crystal & symmetry & system & theory & lattice thermal conductivity (c) [W/(m K)] \\
\hline
LaCu2O4 & #15 & evaluated at temperature T = 300 K & ML-r2SCAN & 13 \\